Learned estimates of DFT results:

## orthorhombic SrGaO(BO3) in Ccc2, B monovacancy
ML-r2SCAN with HSE06 band edges results
remark: further charges may be stable
transition level above valence band (+1/0): 2.60 eV